Estimated by a model fitted to DFT

compound  theory  remark  result
Mo5Si3(100)/Tl2PtCl6(100) junction  ML-estimated r2SCAN+rVV10  this method failed a lab check: work of separation  work of separation per unit area 1.42 J/m^2
YGe$_{3}$(010) grown on Zr$_{3}$Ge(100)  ML-estimated r2SCAN+rVV10  -  work of separation per unit area 3.6 J/m^2
Hf$_{2}$Ge(112) grown on HoTl(110)  ML-estimated r2SCAN+rVV10  -  work of separation per unit area 2.71 J/m^2
Pm-3n W(100) on P-421m BaSe3(001)  ML-estimated r2SCAN+rVV10  this method failed a lab check: work of separation  work of separation per unit area 3.05 J/m^2
Al(100) grown on Ir$_{3}$Ge$_{7}$(100)  ML-estimated r2SCAN+rVV10  -  work of separation per unit area 2.04 J/m^2
Ni$_{3}$Si(100) grown on NaH(100)  ML-estimated r2SCAN+rVV10  this method failed a lab check: work of separation  work of separation per unit area 1.47 J/m^2
HfW$_{2}$(100) grown on AuZn(111)  ML-estimated r2SCAN+rVV10  -  work of separation per unit area 4.05 J/m^2
Fm-3m ScSe(100) on F-43m DyNiSb(100)  ML-estimated r2SCAN+rVV10  this method failed a lab check: work of separation  work of separation per unit area 1.48 J/m^2
Ir(110) grown on TaIr$_{3}$(100)  ML-estimated r2SCAN+rVV10  -  work of separation per unit area 6.04 J/m^2
P213 CoSi(111) on Fm-3m PbSe(100)  ML-estimated r2SCAN+rVV10  this method failed a lab check: work of separation  work of separation per unit area 1.7 J/m^2
MoN(11$\bar{2}$0) grown on Sr$_{2}$Ru$_{3}$O$_{10}$(100)  ML-estimated r2SCAN+rVV10  -  work of separation per unit area 2.68 J/m^2
Os(0001) grown on SrPd$_{5}$(0001)  ML-estimated r2SCAN+rVV10  -  work of separation per unit area 4.48 J/m^2
TaSi$_{2}$(10$\bar{1}$1) grown on W$_{2}$C(010)  ML-estimated r2SCAN+rVV10  -  work of separation per unit area 4.5 J/m^2
Mg(10$\bar{1}$0) grown on TbHg(110)  ML-estimated r2SCAN+rVV10  -  work of separation per unit area 1.66 J/m^2
Ca(001) bonded to Ca-terminated orthorhombic perovskite-structured CaZrO$_{3}$(010)  ML-estimated r2SCAN+rVV10  this method failed a lab check: a work of adhesion's change between two substrates  interface separation energy 0.86 J/m^2
TaNi$_{3}$(100) grown on Ni$_{3}$Si(110)  ML-estimated r2SCAN+rVV10  -  work of separation per unit area 4.47 J/m^2